## amorphous P0.6Ta0.4O2.5/MoS2 monolayer gate stack
ML-r2SCAN with hybrid band edges results
remark: a learned potential made the glass; this method failed a lab check
electron barrier: 1.19 eV

## W(110) on Ga2O3(11−20) (corundum structure)
ML-r2SCAN+rVV10 with HSE06 band edges results
electron barrier: 0.45 eV

## amorphous Cu97Zr3 oxynitride with 40% N
ML-r2SCAN+rVV10 results
remark: a learned potential made the glass
density: 5.45 g/cm³

## Ca2 Cu4 Ga5 Sn1 V8 (Amm2, No. 38)
ML-r2SCAN meta-GGA results
plasma frequency: 1.59 eV

## zinc blende aluminum nitride, Al_{i} diffusion, ion charge: 3, path: the easiest
ML-HSE06 on a learned potential's paths results
migration barrier: 2.59 eV

## amorphous HfO2 with a crystalline Re3Al overlayer, interfacial oxygen 4.5 nm⁻²
ML-r2SCAN meta-GGA results
remark: a learned potential made the glass
unrelaxed work of separation: 2.68 J/m²

## amorphous Si57Sr21Sc15Ti7 oxynitride with 14% N
ML-r2SCAN meta-GGA results
remark: a learned potential made the glass
formation energy: -2.89 eV/atom

## Co1 Hf1 Sn1(210) slab (Pnma, No. 62)
ML-r2SCAN meta-GGA results
work function: 4.28 eV

## Ca1 Fe4 Ir2 Nb2 (P-3, No. 147)
ML-r2SCAN meta-GGA results
resistivity at 300 K: 90 μΩ cm

## amorphous Sn53In36Co11 oxide
ML-r2SCAN meta-GGA results
remark: a learned potential made the glass
static dielectric constant: 15.3

## amorphous Si86Al14 oxynitride with 24% N
ML-HSE06 hybrid DFT results
remark: a learned potential made the glass
predicted gap with tail states: 4.97 eV

## ZrTiPdAg (P4mm)
ML-r2SCAN meta-GGA results
bulk modulus: 132 GPa

## Cs1 Ga2 K1 Te3(131) slab (C2/m, No. 12)
ML-r2SCAN+rVV10 results
ionization potential: 4.23 eV

## Pd3Pt4Sb (P-6m2)
ML-r2SCAN meta-GGA results
bulk modulus: 209 GPa

## Pbca HfO2(010) on Cmcm BaZnOS(110)
ML-r2SCAN+rVV10 results
remark: this method failed a lab check
work of separation: 1.75 J/m²

## δ-NbN(100) on rhombohedral LiCoO2(0001)
ML-r2SCAN+rVV10 with HSE06 band edges results
remark: this method failed a lab check
electron barrier: 1.75 eV

## Y2Si2O7(111) with an Al3Sc(111) overlayer
ML-r2SCAN+rVV10 results
remark: this method failed a lab check
work of separation: 0.95 J/m²

## F8 Ra1 Y2 (I-42m, No. 121)
ML-r2SCAN meta-GGA results
mean electron effective mass: 0.57 electron masses

## Au1 Dy1 Ge1(21-30) slab (P63mc, No. 186)
ML-r2SCAN meta-GGA results
work function: 3.72 eV

## LaP3O9·3H2O (P-6)
ML-r2SCAN meta-GGA results
static dielectric constant: 6.46

## As1 Cd1 K4 P1 (I-4m2, No. 119), at 300 K
ML-r2SCAN meta-GGA results
isotopically pure lattice thermal conductivity: 0.89 W/(m K)

## YMo2SbO9 (C2/c), interstitial H
ML-r2SCAN with HSE06 band edges results
remark: further charges may be stable
transition level above valence band (+1/0): 2.79 eV

## potassium ozonide (C2, No. 5)
ML-r2SCAN+rVV10 results
shear modulus: 9.6 GPa

## rubidium hexachloropalladate(331) slab (Fm-3m, No. 225), from the bulk band edges
ML-r2SCAN+rVV10 results
ionization potential: 7.42 eV